Estimated by a model fitted to DFT

crystal  method  remark  work of separation [J/m²]
P4_2/mnm TaO2(110) on I4/mmm Mn2Au(110)  ML-r²SCAN+rVV10  -  1.61
I4/mmm ZrH2(101) on P3121 Se(10-10)  ML-r²SCAN+rVV10  this method failed a lab check: work of separation  1.65
Rh(111) deposited on cubic perovskite-type SrMoO3(110)  ML-r²SCAN+rVV10  this method has passed no lab check, and failed one on pairs that react  2.23
Cmcm SnSe(010) on F-43m GaSb(110)  ML-r²SCAN+rVV10  -  0.35
P6/mmm ScB2(11-20) on C2/c SrAl4O7(100)  ML-r²SCAN+rVV10  this method failed a lab check: work of separation  1.32
Fm-3m Pd(100) on Pna21 CdP2(010)  ML-r²SCAN+rVV10  this method failed a lab check: work of separation  2.77
P6_3/mmc Ti(10-11) on Pm-3m YPd3(110)  ML-r²SCAN+rVV10  -  4.46
Pmn21 Te2SO7(010) on P4/nmm BaHfN2(001)  ML-r²SCAN+rVV10  -  0.46
P4/mmm MnPt(110) on Pm-3m TiIr3(111)  ML-r²SCAN+rVV10  -  4.54
Ca(111) deposited on rhombohedral MoB2-type MoB2(01−12)  ML-r²SCAN+rVV10  this method has passed no lab check, and failed one on pairs that react  2.36
P6/mmm ScB2(11-20) on Imm2 Cu2GeTe3(010)  ML-r²SCAN+rVV10  -  1.66
Cmcm VB(001) on R-3m PdCoO2(01-12)  ML-r²SCAN+rVV10  -  3.18
P6/mmm VB2(10-12) on Fd-3m Si(100)  ML-r²SCAN+rVV10  this method failed a lab check: work of separation  3.21
Pbcn FeAl3Si2(100) on P6_322 Ni3N(10-11)  ML-r²SCAN+rVV10  -  4.45
F-43m CuI(110) on P-62m SrAs(10-10)  ML-r²SCAN+rVV10  -  0.82
Fm-3m Th(100) on P4_2/mnm TaO2(100)  ML-r²SCAN+rVV10  -  2.1
Pmmn CuTe(001) on C2/c Al2Ge2O7(100)  ML-r²SCAN+rVV10  this method failed a lab check: work of separation  0.27
P4/mmm MnAl(201) on P6_3/mmc Sr(0001)  ML-r²SCAN+rVV10  -  1.75
P213 ZrOS(110) on P213 RuSi(110)  ML-r²SCAN+rVV10  -  1.37
C2/m Nb6C5(110) on Pm-3m NdCd(100)  ML-r²SCAN+rVV10  -  3.2
Pm-3m ZrRh3(110) on P4/nmm SnO(001)  ML-r²SCAN+rVV10  this method failed a lab check: work of separation  2.17
P-3m1 Sm2O2S(0001) on P4_2/mnm TiO2(110)  ML-r²SCAN+rVV10  -  1.24
Ibam Ba2ZnSb2(010) on P4_2/mnm GeO2(100)  ML-r²SCAN+rVV10  -  0.76
P4/nmm BaZrN2(001) on P-4m2 InGaP2(001) [zincblende (100)]  ML-r²SCAN+rVV10  -  1.37